Machine-learning estimates, not calculations

## HfO2 (Pca21), fluorine on the oxygen site paired with a K_i interstitial
surrogate HSE06 results
remark: shallow levels aren't counted
thermodynamic charge transition level (+2/0) from the valence band: 5.15 eV